Predictions of a model fitted to DFT for known or invented materials (not calculations)

| formula | space group | case | theory | remark | result |
|---|---|---|---|---|---|
| Ti$_8$SnSi$_7$ | P-1 | Si vacancy migration, path: the easiest | ML-r2SCAN on a learned potential's paths | - | E$_{mig}$ 0.94 eV |
| BBi$_4$Sb$_5$ | Imm2 | (010) surface | ML-r2SCAN+rVV10 | - | surface energy per unit area 0.35 J m⁻² |
| Cd$_3$TeO$_5$ | Immm | - | ML-r2SCAN+rVV10 | - | plasma energy 1.55 eV |
| KSnAs(10-10)/rhombohedral InSe(0001) heterointerface | - | - | ML-r2SCAN+rVV10 with HSE06 band edges | - | valence-band offset (KSnAs minus InSe) 1.68 eV |
| Au(111) on SrTiO$_3$(100) | - | - | ML-r2SCAN+rVV10 with HSE06 band edges | this method failed a lab check | φ$_{Bn}$ 0.67 eV |
| Ca$_2$Pd$_2$Ga | C2/c | (010) surface | ML-r2SCAN | - | work function φ 3.26 eV |
| melt-quenched amorphous Mg$_{0.73}$B$_{0.27}$O$_{1.135}$ | - | - | ML-r2SCAN with HSE06's shift | a learned potential made the glass; this method failed a lab check | predicted optical band gap (Tauc) 5.18 eV |
| SrZrSi$_2$O$_7$ | P2/m | - | ML-HSE06 | - | ε$_∞$ 2.96 |
| Ti$_3$AlN(100) on KO(010), lattice match 2 | - | - | ML-r2SCAN+rVV10 with HSE06 band edges | this method failed a lab check | φ$_{Bn}$ 1.65 eV |
| Ta$_2$C(10-10) deposited on cubic CuI(110) | - | - | ML-r2SCAN+rVV10 | this method failed a lab check | interfacial work of separation 2.16 J m⁻² |
| Na2CuAsS4 | I-4 | (100) surface | ML-r2SCAN | - | surface energy per unit area 0.29 J m⁻² |
| Fe$_4$N(100) deposited on MgTiO$_3$(0001), lattice match 4 | - | - | ML-r2SCAN+rVV10 | this method failed a lab check | interfacial work of separation 1.66 J m⁻² |
| melt-quenched amorphous La$_{0.4}$Te$_{0.35}$Ti$_{0.25}$O$_{1.8}$ | - | - | ML-r2SCAN+rVV10 | a learned potential made the glass | formation energy -2.73 eV per atom |
| PmScSiO$_5$ | P-1 | - | ML-r2SCAN | - | r2SCAN electronic dielectric constant 3.69 |
| Sr2SnO2S2 | Cmcm | - | ML-r2SCAN+rVV10 | - | predicted E$_g$ 2.36 eV |
| Y$_3$ScO$_6$ | R-3 | O-site Cl | ML-HSE06 | further charges may be stable | (0/-) CTL above the VBM 5.69 eV |